Rough figures, taken from calculations and perturbed at random

## monoclinic HfO2 (space group P21/c), Zr_Hf substitution beside In on the Hf site
approximate HSE06 results
remark: the host may rearrange around In_Hf(+1)
binding energy (positive if they attract) (Fermi level at the host's own trapped hole's level): 0.06 eV

## CuAu-I ordered InGaAs2, tin atom occupying an indium site next to tin at an indium site, an ordered alloy
approximate HSE06 results
remark: Sn_In–Sn_In(+2) can rearrange into a lower defect
binding energy for all-neutral constituents: -0.04 eV